Machine-learning estimates, not calculations

We ran estimated r²SCAN+rVV10 on P63/mmc Mg(0001) on Pm-3m K3OI(110) (remark: this method failed a lab check: work of separation) and found that its work of separation is 0.21 J/m².

We ran estimated r²SCAN+rVV10 on a cubic LaRh2(110)/tetragonal ZnSnP2(100) junction (remark: this method failed a lab check: work of separation) and found that its work of separation is 2.52 J/m².

We ran estimated r²SCAN+rVV10 on a cubic SrO(100)/orthorhombic PdSe2(001) junction and found that its work of separation is 0.54 J/m².

We ran estimated r²SCAN+rVV10 on a rock-salt PaN(100)/monoclinic HfO2(10-1) junction (remark: this method failed a lab check: work of separation) and found that its work of separation is 2.29 J/m².

We ran estimated r²SCAN+rVV10 on Cmcm ScGe(001) on Pmmn Cu3Al(001) and found that its work of separation is 2.31 J/m².

We ran estimated r²SCAN+rVV10 on a cubic Laves phase PrPt2(110)/rhombohedral NdAlO3(10-14) junction (remark: this method failed a lab check: work of separation) and found that its work of separation is 1.94 J/m².

We ran estimated r²SCAN+rVV10 on P-62m Pd2Si(10-10) on I4/m Nb21S8(100) and found that its work of separation is 3.16 J/m².

When Fd-3m ZrMo2(100) on P2/c MgWO4(110) is calculated with estimated r²SCAN+rVV10 (remark: this method failed a lab check: work of separation), the work of separation is 2.05 J/m².

We ran estimated r²SCAN+rVV10 on a rock-salt PaAs(100)/cubic YZn(100) junction and found that its work of separation is 1.99 J/m².

When a cubic Pd3Sn(111)/hexagonal Cr2AlC(0001) junction is calculated with estimated r²SCAN+rVV10, the work of separation is 4.29 J/m².

When a L10 MnPt(110)/orthorhombic Ir3Si4(100) junction is calculated with estimated r²SCAN+rVV10, the work of separation is 3.46 J/m².

When a β′-NbRu(111)/cubic VH2(111) junction is calculated with estimated r²SCAN+rVV10, the work of separation is 3.43 J/m².

We ran estimated r²SCAN+rVV10 on Immm CsO(011) on Fd-3m Si(100) and found that its work of separation is 0.38 J/m².

We ran estimated r²SCAN+rVV10 on a tetragonal Ta2Ni(101)/anti-ThCr2Si2-type La2BiO2(103) junction and found that its work of separation is 2.34 J/m².

When P4/mmm MnIr(101) on P4/mmm CoPt(101) is calculated with estimated r²SCAN+rVV10, the work of separation is 4.57 J/m².

We ran estimated r²SCAN+rVV10 on Pnma ThS2(001) on I4/mmm Ba2PbO4(001) and found that its work of separation is 1.6 J/m².

We ran estimated r²SCAN+rVV10 on a tetragonal RbAlF4(001)/rock-salt NaI(100) junction and found that its work of separation is 0.14 J/m².

When a hexagonal Cr2AlC(0001)/orthorhombic TiGe2(111) junction is calculated with estimated r²SCAN+rVV10, the work of separation is 3.88 J/m².

We ran estimated r²SCAN+rVV10 on a hexagonal NbN(10-12)/tetragonal FeF2(001) junction (remark: this method failed a lab check: work of separation) and found that its work of separation is 2.49 J/m².

When Pa-3 PdAs2(100) on P4/nmm LaCuOSe(102) is calculated with estimated r²SCAN+rVV10 (remark: this method failed a lab check: work of separation), the work of separation is 0.85 J/m².

We ran estimated r²SCAN+rVV10 on a tetragonal TaAs(001)/hexagonal Ta5N6(10-10) junction and found that its work of separation is 4.04 J/m².

We ran estimated r²SCAN+rVV10 on an orthorhombic Ta3N5(001)/tetragonal AgAlS2(110) junction and found that its work of separation is 1.86 J/m².

We ran estimated r²SCAN+rVV10 on Co(0001) on MoO3(100) (molybdite structure) (remark: this method failed a lab check: a work of adhesion's change between two substrates) and found that its work of separation is 1.35 J/m².

When a hexagonal AuSn(10-11)/tetragonal Rb2HgO2(001) junction is calculated with estimated r²SCAN+rVV10 (remark: this method failed a lab check: work of separation), the work of separation is 0.45 J/m².

We ran estimated r²SCAN+rVV10 on a monoclinic ScTaO4(110)/tetragonal Ba2HfS4(001) junction and found that its work of separation is 0.89 J/m².

We ran estimated r²SCAN+rVV10 on the Sr(111)/B-type pentoxide-type Ta2O5(100) interface (remark: this method failed a lab check: a work of adhesion's change between two substrates) and found that its work of separation is 1.35 J/m².

When a bcc Nb(111)/rhombohedral TlBiS2(0001) junction is calculated with estimated r²SCAN+rVV10 (remark: this method failed a lab check: work of separation), the work of separation is 2.17 J/m².

When P-3m1 Ta2C(0001) on Fddd TiGe2(111) is calculated with estimated r²SCAN+rVV10, the work of separation is 3.81 J/m².

When P4/mmm TaRu(110) on I4/mmm TiH2(112) is calculated with estimated r²SCAN+rVV10, the work of separation is 3.07 J/m².

When an orthorhombic Co2Si(101)/tetragonal BiOCl(001) junction is calculated with estimated r²SCAN+rVV10 (remark: this method failed a lab check: work of separation), the work of separation is 0.72 J/m².

We ran estimated r²SCAN+rVV10 on Al(111) on TaN-ended Ta2N(10−11) (ε-Fe2N structure) (remark: this method has passed no lab check, and failed one on pairs that react) and found that its work of separation is 2.37 J/m².

We ran estimated r²SCAN+rVV10 on P63/mcm Sc5Ge3(10-10) on Pnma TiB(001) and found that its work of separation is 3.17 J/m².